Crystal; Symmetry; Functional; Formation energy per atom [eV atom⁻¹]
rhombohedral PtAgBi6; R-3, #148; ML-r²SCAN+rVV10; 0.0